Estimates only: a machine-learned model predicted what each named method would give, and no value below is a calculation or measurement. Some random noise has been added.

The estimated HSE06 hybrid DFT prediction for the binding energy (positive if they attract) (between neutral defects) of the Al-Ni pair (Al_{Ge}–Ni_{Ge}) in zincblende Si0.5Ge0.5 (atomically ordered alloy) is 0.2 eV.
Using estimated HSE06 hybrid DFT, we find that the binding energy (positive if they attract) (between neutral defects) for an Al atom occupying a Zn lattice site neighboring a Pt atom occupying a Zn lattice site in cubic zinc sulfide is about 1.1 eV.
As for an added B atom on top of the layer directly beside one Cl atom in place of a host S atom in single-layer MoS2 (remark: all defects neutral), the binding energy with estimated HSE06 hybrid DFT comes out at about 2.7 eV.
Next is the Mo (110)/Y2Si2O7 (110) (thortveitite type) stack with C at a coverage of 0.91 ML between the layers (remark: this method failed a lab check: a work of adhesion's change between two substrates), where estimated r2SCAN+rVV10 puts the film-substrate work of separation (including relaxation, with the impurity remaining on the surface where it is more stable) at about 0.3 J/m^2.
Q: What is the estimated r2SCAN+rVV10 relaxed work of separation (cost per unit area of detaching the film, with the impurity on the more favourable face) for Pd (111) on HfO2 (110) (polar orthorhombic hafnia structure) with Cl at a coverage of 0.55 ML trapped beneath the film (remark: this method failed a lab check: a work of adhesion's change between two substrates)? A: 0.9 J/m^2.
[estimated r2SCAN meta-GGA] The interface segregation energy (lowest-energy interface site minus semiconductor bulk site) for the Gd3Si5/SiGe (100) interface with P on the Si sublattice (remark: an idealized interface) is -2.06 eV.
The estimated HSE06 hybrid DFT data give the binding energy (positive = bound) for neutral pair from neutral constituents for Ge-site Al adjacent to Si-site C in zinc blende GeSi (F-43m, no. 216, ordered alloy structure) as 0.60 eV.
We report the estimated r2SCAN meta-GGA segregation energy per dopant atom for an interface between amorphous Y0.8Al0.2O1.5 and Si (100) containing the B_Si substitutional defect (remark: an idealized interface; a learned potential made the glass) as -0.02 eV.
Density functional theory with estimated HSE06 hybrid DFT puts the association energy (neutral defects, positive = bound) for the vacancy-iron pair (V_As–Fe_i) in CuAu-type GaInAs2 (an ordered alloy) at 1.84 eV.
The incremental interstitial binding energy for a vacancy decorated with two In on adjacent substitutional sites in Si (elemental silicon) with interstitial Cl attached (remark: all defects neutral), according to estimated HSE06 hybrid DFT, is about 3.7 eV.
At the estimated HSE06 hybrid DFT level, the binding energy (positive if they attract) (between neutral defects) for a Bi–Pt defect pair (Bi_Si–Pt_i) in β-Si3N4 (P63/m) is about 1.3 eV.
Here the best-site segregation energy for interstitial W in the interfacial region of Lu5Si3 (relaxed from COD 7222809)/Si (100) (remark: an idealized interface) is given by estimated r2SCAN meta-GGA as -3.1 eV.
The value we adopt for the estimated HSE06 hybrid DFT binding energy (positive if they attract) (between neutral defects) of a nearest-neighbor Auᵢ–Sᵢ pair in zincblende GeSi (F4̄3m, ordered alloy structure) is 1.09 eV.
With estimated r2SCAN+rVV10, the relaxed film-substrate work of separation for Y (0001) on HfC (001) (rock salt type) with an amount of H equivalent to 1.22 ML trapped beneath the film (remark: this method has passed no lab check, and failed one on pairs that react) is 2.7 J/m^2.
In estimated HSE06 hybrid DFT, the binding energy (> 0 is attractive) for neutral pair from neutral constituents associated with a tungsten–titanium defect pair (Wᵢ–Ti_Ge) in quartz-type GeO₂ is 0.7 eV.
This section concerns Ir (001) bonded to RuB2 (110) (ruthenium diboride type) with 1.0e15 atoms/cm² of O in between (remark: this method has passed no lab check, and failed one on pairs that react), whose relaxed separation work in estimated r2SCAN+rVV10 is 1.2 J/m^2.
With the estimated HSE06 hybrid DFT functional, the binding energy for neutral pair from neutral constituents (> 0 is attractive) for the complex formed by a tellurium atom occupying a carbon lattice site and sulfur at an interstitial site (Te(C)–S(i)) in 3C-silicon carbide works out to about 1.83 eV.
For C in an interstitial position adjacent to a substitutional As atom (C_i–As_Ge) in diamond-cubic germanium, the estimated HSE06 hybrid DFT E_b (neutral pair from neutral constituents, positive if bound) is 1.22 eV.
